Ni$_{5}$Si$_{3}$ (space group Pbam, orthorhombic), Ni_Si + Si_Ni antisite pair, charge: 0 by ML-r²SCAN => swap energy ΔE$_{swap}$ for two nearby atoms 1.54 eV
Sr$_{2}$FeRh$_{2}$ (space group C2/c, monoclinic) by ML-r²SCAN => free-carrier plasma frequency 2.14 eV
TiMo$_{2}$Ge (211) surface (space group P4$_{2}$/mmc, tetragonal) by ML-r²SCAN => specific surface energy 2.37 J/m²
4H SiC(0001)A/fluorite-type HgF$_{2}$(111) by ML-r²SCAN+rVV10 with HSE06 band edges => valence band discontinuity ΔE$_{v}$ (positive if higher in SiC) 1.44 eV
Y$_{2}$Ho$_{3}$Se$_{6}$ (space group C2/m, monoclinic) by ML-r²SCAN => resistivity ρ at 300 K 32.7 uOhm cm
CoTiAs2O6 (space group C2/c), (001) surface by ML-r²SCAN+U => VBM depth below vacuum 5.90 eV
CoBi$_{3}$O$_{6}$ (space group P$\bar{1}$, triclinic) by ML-r²SCAN => shear elastic modulus 22.8 GPa
Sr16TlZn3O8 (space group P4/nmm), (201) surface by ML-r²SCAN => electron work function 2.50 eV
InSb/AlAs$_{0.8125}$P$_{0.1875}$ heterojunction, (001) orientation, at the in-plane lattice constant of GaAs by ML-HSE06 + SOC (remark: this method failed a lab check) => valence band discontinuity ΔE$_{v}$ (positive if higher in InSb) 2.04 eV
SrMgMnF$_{6}$ (space group P$\bar{3}$1c, trigonal) by ML-r²SCAN+U => formation enthalpy -3.67 eV/atom
Ca0.5Pb0.5Zr0.5Hf0.5O3/K0.5Na0.5Ta0.5Nb0.5O3 on BaTiO3(001) by an ML model of a dielectric-dependent hybrid + SOC (remark: this method failed a lab check) => conduction band discontinuity ΔE$_{c}$ (positive if higher in K$_{0.5}$Na$_{0.5}$Ta$_{0.5}$Nb$_{0.5}$O$_{3}$) -2.11 eV
a-SiO$_{2}$/a-HfO$_{2}$ (oxide layer: 75% V + 25% Pr) by ML-r²SCAN (remark: a learned potential made the glass; this method failed a lab check; the HfO2 is largely crystalline) => ΔV$_{th}$ -0.302 V
C$_{8}$H$_{12}$I$_{4}$CuN$_{6}$ (space group P2$_{1}$/c, monoclinic) by ML-r²SCAN+rVV10 => effective mass of holes 5.0 m_e
PbZr$_{0.25}$Ge$_{0.75}$O$_{3}$/CaTiO$_{3}$ heterojunction, (001) orientation, at the in-plane lattice constant of SrTiO$_{3}$ by an ML model of a dielectric-dependent hybrid + SOC (remark: this method failed a lab check) => conduction band discontinuity ΔE$_{c}$ (positive if higher in CaTiO$_{3}$) -0.08 eV
NaPaP$_{2}$ (space group R$\bar{3}$m, rhombohedral) by ML-HSE06 with spin-orbit coupling where it matters, averaged at 300 K => ⟨m$_{h}$*⟩ (HSE06) 1.50 m_e
amorphous Si$_{0.28}$Se$_{0.72}$ by ML-r²SCAN+D3 (remark: a learned potential made the glass) => formation energy -0.33 eV/atom